Estimated by a model fitted to DFT

* cubic Y2O3 (Ia-3), F on O's site next to La on Y's site: ML-estimated HSE06 (remark: shallow levels aren't counted) transition level above valence band (+1/0) 5.03 eV
* beta-Ga₂O₃ (C2/m, monoclinic), F–K complex (FO–KGa): ML-estimated HSE06 (remark: shallow levels aren't counted) transition level above valence band (0/-1) 1.23 eV
* zincblende ZnS (F-43m, cubic), pair made of a substitutional Ge impurity at the Zn site and the vanadium interstitial: estimated HSE06 (remark: shallow levels aren't counted) transition level above valence band (+4/+3) 0.61 eV
* bixbyite In₂O₃, Be–N complex (BeIn–NO): estimated HSE06 (remark: shallow levels aren't counted) transition level above valence band (+4/+3) 1.17 eV
* C (Fd-3m), In on C's site next to interstitial H: surrogate HSE06 (remark: shallow levels aren't counted) transition level above valence band (+1/0) 0.36 eV
* α-quartz SiO₂ (P3₂21, trigonal), Be–O complex (Beᵢ–Oᵢ): surrogate HSE06 (remark: shallow levels aren't counted) transition level above valence band (-1/-2) 6.99 eV
* monoclinic HfO2 (P21/c), P on O's site next to Zr on Hf's site: ML-estimated HSE06 (remark: shallow levels aren't counted) transition level above valence band (+3/+1) 2.38 eV
* baddeleyite (ZrO₂), Nb–Si complex (NbZr–SiO): surrogate HSE06 (remark: shallow levels aren't counted) transition level above valence band (-1/-2) 4.54 eV
* AlN, In–Ti complex (InAl–TiAl): ML-predicted HSE06 (remark: shallow levels aren't counted) transition level above valence band (+1/0) 3.56 eV
* rutile SnO₂, P–Si complex (PSn–SiSn): estimated HSE06 (remark: shallow levels aren't counted) transition level above valence band (+2/+1) 0.5 eV
* Si₂N₂O (Cmc2₁, orthorhombic), Ga–vacancy complex (GaSi–VSi): estimated HSE06 (remark: shallow levels aren't counted) transition level above valence band (-3/-4) 4.36 eV
* 4H-SiC, Ba–O complex (BaSi–OC): ML-estimated HSE06 (remark: shallow levels aren't counted) transition level above valence band (+1/0) 0.85 eV
* Ge, B–Cr complex (B_{Ge}–Crᵢ): ML-HSE06 (remark: shallow levels aren't counted) transition level above valence band (+1/0) 0.31 eV
* Cu2O (Pn-3m), As on Cu's site next to Te on O's site: ML-predicted HSE06 (remark: shallow levels aren't counted) transition level above valence band (+1/0) 1.1 eV
* ordered Hf₀.₅Zr₀.₅O₂ (Pc, monoclinic), Fe–Ge complex (FeZr–GeHf), alloy in an ordered configuration: ML-estimated HSE06 (remark: shallow levels aren't counted) transition level above valence band (-2/-4) 4.48 eV
* hexagonal La₂O₃, Hf–Nb complex (HfLa–NbLa): surrogate HSE06 (remark: shallow levels aren't counted) transition level above valence band (+1/-1) 4.78 eV
* InGaZnO₄ (P2/m, monoclinic), vacancy–vacancy complex (VIn–VIn), alloy in an ordered configuration: ML-predicted HSE06 (remark: shallow levels aren't counted) transition level above valence band (-1/-2) 1.44 eV
* hexagonal BN, F–I complex (FN–IN): ML-estimated HSE06 (remark: shallow levels aren't counted) transition level above valence band (+4/+2) 1.17 eV
* Si, Ag–C complex (AgSi–CSi): ML-estimated HSE06 (remark: shallow levels aren't counted) transition level above valence band (0/-1) 0.65 eV
* cubic Sc2O3 (Ia-3), Cd on Sc's site next to P on O's site: ML-estimated HSE06 (remark: shallow levels aren't counted) transition level above valence band (0/-2) 3.07 eV
* zinc-blende GaAs (F-43m), Zn on Ga's site next to interstitial Cl: estimated HSE06 (remark: shallow levels aren't counted) transition level above valence band (0/-1) 1.08 eV
* CdTe, vacancy–Li complex (V_{Cd}–Liᵢ): ML-estimated HSE06 (remark: shallow levels aren't counted) transition level above valence band (+1/-1) 0.22 eV
* GaN, N–vacancy complex (NGa–VGa): ML-HSE06 (remark: shallow levels aren't counted) transition level above valence band (-1/-2) 2.38 eV
* rhombohedral LaAlO3 (R-3c), Ga on Al's site next to Sn on Al's site: ML-predicted HSE06 (remark: shallow levels aren't counted) transition level above valence band (+2/+1) 0.03 eV